crystal & theory & result \\
\hline
Fm-3m YH2(111) on Pnma Ni2Ge(100) & ML-r²SCAN+rVV10 & work function difference (YH₂ minus Ni₂Ge) -1.89 eV \\
rutile RuO₂(100) on top of rhombohedral Y₂C(0001) & ML-r²SCAN+rVV10 & work function difference (RuO₂ minus Y₂C) 1.92 eV \\